Ce4PuO10 (space group P21) by ML-r²SCAN (remark: without LO-TO splitting) -> maximum zone-center phonon frequency (no LO-TO splitting) 597 cm-1
In4Y2Ba6O15 (space group No. 9) by ML-r²SCAN (remark: without LO-TO splitting) -> maximum zone-center phonon frequency (no LO-TO splitting) 675 cm-1
Ni3(PO4)2 (space group P-1) by ML-r²SCAN (remark: without LO-TO splitting) -> maximum zone-center phonon frequency (no LO-TO splitting) 1139 cm-1
SnSc5S4 (space group No. 87) by ML-r²SCAN (remark: without LO-TO splitting) -> maximum zone-center phonon frequency (no LO-TO splitting) 321 cm-1
gallium borate (GaBO3) (space group No. 58) by ML-r²SCAN (remark: without LO-TO splitting) -> maximum zone-center phonon frequency (no LO-TO splitting) 1342 cm-1
Si2OF8 (space group No. 1) by ML-r2SCAN+U+rVV10 (remark: without LO-TO splitting) -> maximum zone-center phonon frequency (no LO-TO splitting) 1173 cm-1
Na2AlO4B (space group No. 14) by ML-r²SCAN (remark: without LO-TO splitting) -> maximum zone-center phonon frequency (no LO-TO splitting) 1366 cm-1
Gd5Sc5Cr6Sb4O30 (space group Imma) by ML-r2SCAN+U (remark: without LO-TO splitting) -> maximum zone-center phonon frequency (no LO-TO splitting) 751 cm-1
RbLiAlF5 (space group C2/c) by ML-r2SCAN+rVV10 (remark: without LO-TO splitting) -> maximum zone-center phonon frequency (no LO-TO splitting) 698 cm-1
Ca3Ge2TiO9 (space group No. 164) by ML-r²SCAN (remark: without LO-TO splitting) -> maximum zone-center phonon frequency (no LO-TO splitting) 857 cm-1
Sn4Be4ThO12 (space group No. 2) by ML-r²SCAN (remark: without LO-TO splitting) -> maximum zone-center phonon frequency (no LO-TO splitting) 960 cm-1
MoCo2VO8 (space group No. 2) by ML-r2SCAN+U (remark: without LO-TO splitting) -> maximum zone-center phonon frequency (no LO-TO splitting) 853 cm-1
ordered MgTe0.8Se0.2 (space group No. 139) by ML-r2SCAN+rVV10 (remark: without LO-TO splitting) -> maximum zone-center phonon frequency (no LO-TO splitting) 244 cm-1
CdNa2SiS4 (space group No. 82) by ML-PBEsol (remark: without LO-TO splitting) -> maximum zone-center phonon frequency (no LO-TO splitting) 498 cm-1
MgCs2B4C16 (space group No. 225) by ML-r²SCAN (remark: without LO-TO splitting) -> maximum zone-center phonon frequency (no LO-TO splitting) 1706 cm-1
Mg2TiO5 (space group Pnma) by ML-r2SCANh (remark: without LO-TO splitting) -> maximum zone-center phonon frequency (no LO-TO splitting) 1027 cm-1
Rb2TlBiBr6 (space group P21/c) by ML-r2SCAN+rVV10 (remark: without LO-TO splitting) -> maximum zone-center phonon frequency (no LO-TO splitting) 166 cm-1
La2SbO5F (space group No. 14) by ML-r²SCAN (remark: without LO-TO splitting) -> maximum zone-center phonon frequency (no LO-TO splitting) 715 cm-1
C15H14N2O4 (space group No. 15) by ML-r2SCANh (remark: without LO-TO splitting) -> maximum zone-center phonon frequency (no LO-TO splitting) 3260 cm-1
SnNi2MnS4O16 (space group No. 12) by ML-r²SCAN (remark: without LO-TO splitting) -> maximum zone-center phonon frequency (no LO-TO splitting) 1267 cm-1
AlGeTe3 (space group No. 162) by ML-r²SCAN (remark: without LO-TO splitting) -> maximum zone-center phonon frequency (no LO-TO splitting) 313 cm-1
GaCdAl2Se4S4Br4 (space group No. 25) by ML-r²SCAN (remark: without LO-TO splitting) -> maximum zone-center phonon frequency (no LO-TO splitting) 543 cm-1
TaNaRb2O4 (space group No. 223) by ML-PBE0 (remark: without LO-TO splitting) -> maximum zone-center phonon frequency (no LO-TO splitting) 853 cm-1
MnCd2SbO6 (space group No. 2) by ML-r2SCAN+U (remark: without LO-TO splitting) -> maximum zone-center phonon frequency (no LO-TO splitting) 708 cm-1
Zn4KFrP4H2O16 (space group No. 2) by ML-r²SCAN (remark: without LO-TO splitting) -> maximum zone-center phonon frequency (no LO-TO splitting) 3057 cm-1
Co8As (space group I4/mmm) by ML-r²SCAN (remark: without LO-TO splitting) -> maximum zone-center phonon frequency (no LO-TO splitting) 284 cm-1
Te2O (space group No. 157) by ML-r²SCAN (remark: without LO-TO splitting) -> maximum zone-center phonon frequency (no LO-TO splitting) 433 cm-1
Be2MgY2Si2O10 (space group No. 14) by ML-r²SCAN (remark: without LO-TO splitting) -> maximum zone-center phonon frequency (no LO-TO splitting) 1071 cm-1
Ba2BeNi6Ge3 (space group P3m1) by ML-r²SCAN (remark: without LO-TO splitting) -> maximum zone-center phonon frequency (no LO-TO splitting) 410 cm-1
ScBiGeO5 (space group No. 15) by ML-r²SCAN (remark: without LO-TO splitting) -> maximum zone-center phonon frequency (no LO-TO splitting) 785 cm-1
HgYCl3F2 (space group No. 176) by ML-r²SCAN (remark: without LO-TO splitting) -> maximum zone-center phonon frequency (no LO-TO splitting) 412 cm-1
Pt2Ni3Co5Be10 (space group No. 123) by ML-r²SCAN (remark: without LO-TO splitting) -> maximum zone-center phonon frequency (no LO-TO splitting) 597 cm-1